Estimates for ideal, clean interfaces

Nb₂AlC(0001) (P6₃/mmc)/scandium monotelluride (101̄0) (P6₃/mmc) by ML-r2SCAN+rVV10 -> interfacial work of separation 1.6 J/m^2
antimony telluride (0001) (R3̄m)/cadmium sulfide (111)A (F4̄3m) by ML-r2SCAN+rVV10 -> interfacial work of separation 0.3 J/m^2
SrAgP(101̄0) (P6₃/mmc)/barium titanate (210) (P4mm) by ML-r2SCAN+rVV10 -> interfacial work of separation 1 J/m^2
GeAsSe(001) (Pnna)/zinc thiogallate (100) (I4̄) by ML-r2SCAN+rVV10 -> interfacial work of separation 0.2 J/m^2
lithium(100) (Im3̄m)/Ta₂Te₃(201̄) (C2/m) by ML-r2SCAN+rVV10 -> interfacial work of separation 1.4 J/m^2
I4/mcm Mo5Ge3(100) on Fm-3m Al(111) by ML-r2SCAN+rVV10 -> interfacial work of separation 2.3 J/m^2
titanium carbide (100) (Fm3̄m)/YGa₂(112̄0) (P6/mmm) by ML-r2SCAN+rVV10 -> interfacial work of separation 2 J/m^2
LiPb(112̄0) (R3̄m)/zirconium disilicide (001) (Cmcm) by ML-r2SCAN+rVV10 -> interfacial work of separation 1.3 J/m^2
thorium monoselenide (100) (Fm3̄m)/calcium sulfide (100) (Fm3̄m) by ML-r2SCAN+rVV10 (remark: this method failed a lab check: work of separation) -> interfacial work of separation 1 J/m^2
I4/mmm In(110) on P213 OsSi(100) by ML-r2SCAN+rVV10 (remark: this method failed a lab check: work of separation) -> interfacial work of separation 2.5 J/m^2
Ta₂Ni(101) (I4/mcm)/Ti₂AlN(0001) (P6₃/mmc) by ML-r2SCAN+rVV10 -> interfacial work of separation 4.7 J/m^2
Cmcm FeAl6(001) on Cmcm MgTi2O5(001) by ML-r2SCAN+rVV10 (remark: this method failed a lab check: work of separation) -> interfacial work of separation 1.4 J/m^2